Estimated by a model fitted to DFT

Formula; Functional; Remark; Ideal work of separation (W_sep) [J/m^2]
cubic NbRh3 (110) on an orthorhombic Na2PtO2 (001) substrate; surrogate r2SCAN+rVV10; this method failed a lab check: work of separation; 1.28
cubic HfO2 (110) on an orthorhombic SrCaGe (100) substrate; surrogate r2SCAN+rVV10; -; 1.43